Compound	Symmetry	Method	Result
Y2Sc2P6Ir7	Amm2, #38	ML-r2SCAN	B/G ratio 2.44
C6H12N2O5S	P-1	ML-r2SCAN + SOC	valence-band spin-splitting energy 0.00 meV
Ba11Sb3P4Pd2Au	Pm, #6	ML-r2SCAN+rVV10 shifted to the HSE06 gap	absorption coefficient at 589 nm from direct transitions 24.8 per μm
Mg2TeSe4	I4/m, #87	ML-r2SCAN+rVV10 and r2SCAN	average longitudinal optical (LO) phonon energy 26.5 meV